Predictions of a model fitted to DFT.

| compound | space group | functional | result |
|---|---|---|---|
| InSe monolayer contacted by ZrSiSe | - | ML-r²SCAN+rVV10 | unrelaxed work of separation 0.3 J/m² |
| AgCuReCl6 | R-3, #148 | ML-r²SCAN+rVV10 | predicted band gap 1.0 eV |
| SrF2(111) (Fm-3m) deposited on ZnTe(100) (F-43m) | - | ML-r²SCAN+rVV10 with HSE06 band edges | valence offset (film less substrate) -5.4 eV |
| Pt3Al4Ga4 | P4/m, #83 | ML-DFT-r2SCAN | bulk modulus 128 GPa |